Estimated by a model fitted to DFT

formula; method; remark; result
Ir2P(111)/MgB2(10-10) stack; ML-estimated r²SCAN+rVV10; -; work per unit area to separate the interface into two free surfaces 4.1 J/m2
Al(110)/CuInSe2(110) stack; ML-estimated r²SCAN+rVV10; this method failed a lab check: work of separation; work per unit area to separate the interface into two free surfaces 1 J/m2
Mo3Ge(111)/Rh(111) stack; ML-estimated r²SCAN+rVV10; -; work per unit area to separate the interface into two free surfaces 5 J/m2
LaPt2(100)/SnO(001) stack; ML-estimated r²SCAN+rVV10; this method failed a lab check: work of separation; work per unit area to separate the interface into two free surfaces 1.5 J/m2
BaF2(111)/RbTbSe2(0001) stack; ML-estimated r²SCAN+rVV10; -; work per unit area to separate the interface into two free surfaces 0.2 J/m2
Ni3Si(100)/ZrC(100) stack; ML-estimated r²SCAN+rVV10; -; work per unit area to separate the interface into two free surfaces 3.6 J/m2
Fm-3m TiC(100) on Pnnm CuSe2(101); ML-estimated r²SCAN+rVV10; -; work per unit area to separate the interface into two free surfaces 1.1 J/m2
Ce(001) on rutile-structured ZnF2(110); ML-estimated r²SCAN+rVV10; this method failed a lab check: a work of adhesion's change between two substrates; reversible work per unit area to separate the interface into two free surfaces 1.7 J/m2
monoclinic MoO2(100)/TbHg(100) stack; ML-estimated r²SCAN+rVV10; -; work per unit area to separate the interface into two free surfaces 3.6 J/m2
Zr3Ge(100)/Si(110) stack; ML-estimated r²SCAN+rVV10; this method failed a lab check: work of separation; work per unit area to separate the interface into two free surfaces 3.7 J/m2
Fm-3m Ca(110) on I4/mmm TaNi2(110); ML-estimated r²SCAN+rVV10; -; work per unit area to separate the interface into two free surfaces 2.3 J/m2
Au(111)/Na(110) stack; ML-estimated r²SCAN+rVV10; -; work per unit area to separate the interface into two free surfaces 1.7 J/m2